ML-r2SCAN+rVV10 gives Ba6Sb2AsN (space group P21/c, #14) a predicted least direct gap slope with log volume of 0.8 eV.
ML-r2SCAN+rVV10 with HSE06 band edges gives RbHoS2(10-14) (R-3m) covered by RbYS2(10-14) (R-3m), coincidence cell 2 (remark: 4f levels left out) a conduction offset (film less substrate) of 0.0 eV.
ML-r²SCAN predicts that Pd5Cr (space group Cmmm, #65) has a lowest plasmon of 8 eV.
ML-r²SCAN predicts that Pd2RhTi2 (space group Cmcm, #63) has a net magnetic moment of 0.00 μB per atom.
ML-r2SCAN+rVV10 gives B14H6CoKN2O8 (space group I41/a) a predicted least direct gap slope with log volume of 0.2 eV.
ML-r2SCAN+rVV10 predicts that Pt4TeO5 (space group P2/m, #10) has a net magnetic moment of 0.00 μB per atom.
ML-r²SCAN gives ScAl9VP4Os2 (space group I4/mmm, #139) a width of hyperbolic range of 0.00 eV.
ML-r2SCAN+rVV10 gives the SiO2(101) (P41212)/BaTiO3(100) (P4mm) interface an interface dipole of 2.3 eV.
ML-r2SCAN with HSE06 band edges predicts that antisite selenium on the calcium sublattice (Se_Ca) in Ca3TeSe2 (space group Immm, #71) (Δμ at the growth limit of lowest defect ΔHf) (remark: further charges may be stable) has a formation energy with Fermi level at valence band top (charge +2) of 1.9 eV.
ML-r2SCAN+rVV10 predicts that Fe2SBr2 (space group Cmc21, #36) has a net magnetic moment of 0.00 μB per atom.
ML-r²SCAN predicts that VTa2GeN (space group R-3c, #167) has a permittivity at 633 nm (ε2) of 25.
ML-r²SCAN gives Zn5MgLa4 (space group P4/mmm, #123) a reflectance (633 nm) of 65 %.
ML-r²SCAN predicts that Ca2NiAl4Sn2 (space group I4/mmm) has an elastic constant (C44) of 35 GPa.
ML-HSE predicts that ZnMgSeS (space group R3m, #160) has a predicted least direct gap of 3.0 eV.
ML-r2SCAN shifted to the HSE06 gap gives Al2GeO6H2 (space group Pna21, #33) an onset of direct absorption at 10 per μm of 7.4 eV.
ML-r2SCAN+U predicts that MoHfBa2O6 (space group Aea2, #41) has a highest phonon frequency of 805 cm-1.